Estimated by a model fitted to DFT

α-Al2O3, Li_Al-V_Al complex; ML-estimated HSE06 (remark: shallow levels aren't counted); position of the +2/+1 level above the VBM: 0.47 eV
HfO2 in Pca21, nearest-neighbour configuration of substitutional La on the Hf site and P substituting for Hf; surrogate HSE06; neutral binding energy: 4.48 eV
3C-SiC, Pd in place of one Si atom paired with an extra, interstitial Na atom; ML-estimated HSE06; binding energy of the pair in charge state +1: 0.32 eV
zinc-blende ZnS, oxygen on the sulfur site paired with a nickel atom at an interstitial site; surrogate HSE06; binding energy (positive if they attract) (O_S(0) + Ni_i(+2) → O_S–Ni_i(+2)): 0.28 eV
monoclinic ZrO2, 0 state of the interstitial Ti atom; estimated r2SCAN; migration energy: 2.44 eV
wurtzite GaN, La_Ga-Nb_Ga pair; ML-predicted HSE06; binding energy (positive if they attract) (Fermi level at mid-gap): 0.33 eV
zinc-blende GaAs, nearest-neighbor pair of Mo on the Ga site and an In atom occupying a Ga site; estimated HSE06; fixed-charge binding energy (q = +2): -0.01 eV
sphalerite-type CdTe, magnesium at a cadmium site paired with a fluorine atom at an interstitial site; estimated HSE06; binding energy associated with Mg_Cd(0) + F_i(+1) → Mg_Cd–F_i(+1): 0.23 eV
α-quartz SiO2, Sc at a Si site next to an extra, interstitial Be atom; ML-predicted HSE06; Fermi-level-dependent binding energy at the conduction band's bottom: 0.57 eV
C-type Y2O3, Si on Y's site next to Zn on Y's site; surrogate HSE06 (remark: shallow levels aren't counted); depth of the -2/-4 level below the CBM: 0.2 eV
HfZrO4 in Pc, complex of a Se atom occupying an O site and interstitial Cu, an ordered alloy; ML-predicted HSE06 (remark: shallow levels aren't counted); E(+4/+2) − E_VBM: 1.44 eV
AlN in P63mc, Hf_Al-V_Al pair with charge -2, wurtzite; ML-estimated r2SCAN; migration energy: 2.68 eV
Ti in P63/mmc, Hf migration by the vacancy mechanism, hcp, on Ti's site, paired with a vacancy of Ti; ML-estimated r2SCAN; energy barrier for diffusion (excluding formation): 0.66 eV
β-Ga2O3, Mg on Ga's site next to interstitial Cr; ML-predicted HSE06 (remark: shallow levels aren't counted); E(+2/+1) − E_VBM: 1.83 eV
diamond cubic Si, O in place of one Si atom paired with a Li interstitial; ML-HSE06; charge-neutral pair binding energy: 1.4 eV
fluorite CeO2, N_O-Nb_Ce pair; ML-estimated HSE06; binding energy (attraction positive) for N_O(+7) + Nb_Ce(+1) → N_O–Nb_Ce(+8): 0.19 eV